Predictions of a model fitted to DFT for possibly hypothetical materials

formula  space group  system  method  remark  result
Ta6AlGe(110)  Pm-3  -  ML-r2SCAN meta-GGA  -  surface energy γ 2.39 J/m2
CsCaVWO7  P212121  -  ML-HSE06 hybrid DFT  -  static dielectric constant ε0 8.8
Cl solute in Pd at 750 K  -  -  ML-r2SCAN meta-GGA  -  ΔG_seg at grain boundaries -0.83 eV
LiSnTeAsSe2  P-1  Se vacancy (V_Se)  ML-HSE06 hybrid DFT  further charges may be stable  (0/+) thermodynamic transition level above the valence band edge 0.39 eV
YNaO2(01-12)  R-3m  -  ML-r2SCAN meta-GGA  -  ionization potential (IP) 4.51 eV
non-crystalline Ge–Te–S (18 at.% Ge, 37 at.% Te and 45 at.% S)  -  -  ML-r²SCAN+rVV10  a learned potential made the glass  mass density ρm 4.01 g/cm^3
GdHfO2N  Pnma  -  ML-r2SCAN meta-GGA  -  optical permittivity ε_opt 5.91
V2O5(001)/CaF2(111) interface  -  -  ML-r²SCAN+rVV10  this method failed a lab check  work of separation 0.23 J/m2
GaSb(100)–RhSn2 interface  -  -  ML-r2SCAN meta-GGA  -  interfacial energy 0.67 J/m2
MoP(10-10)/Ca4P2O(001) interface  -  -  ML-r²SCAN+rVV10  this method failed a lab check  work of separation 1.08 J/m2
SiGe(100)–CuTe interface  -  -  ML-r²SCAN with HSE06 band edges  this method failed a lab check  Schottky barrier height for electrons 0.56 eV
Ni3Te  P-4m2  -  ML-r2SCAN meta-GGA  -  average linear thermal expansivity at T = 300 K 15.9 10⁻⁶/K
Co3S2  Cmcm  (130) surface  ML-r²SCAN+rVV10  -  E_vac − EF 4.74 eV
CuHg2AlSe4  I-4  interstitial S  an ML model of the study of a defect (r²SCAN, against HSE06's band edges)  further charges may be stable  E_f(defect) at EF = (EV + EC)/2 for the most favorable chemical potentials 1.80 eV
EuMo2P2(001)  I4/mmm  -  ML-r2SCAN meta-GGA  -  E_vac − EF 2.16 eV
In6AgP3S5  P21/c  -  ML-HSE06 hybrid DFT  -  predicted band gap Eg 1.34 eV